Machine-learning estimates, not calculations

Calculations on Te on O's site next to interstitial Be in monoclinic HfO2 with ML-estimated HSE06 yield a stabilization energy of the pair in Te_O(0) + Be_i(-2) → Te_O–Be_i(-2) of 0.95 eV.